# Surrogate-model predictions for possibly hypothetical materials (not first-principles results)

According to ML-DFT (r2SCAN), Rh8CuB5 in C2/m, monoclinic has an interband ε2 (3 eV) of 12.2.